Machine-learning estimates for real and hypothetical materials (not first-principles results).

With ML-r2SCAN, we obtain for NiBr2O6 (P2_1, monoclinic) a zero point energy of 67.5 meV/atom.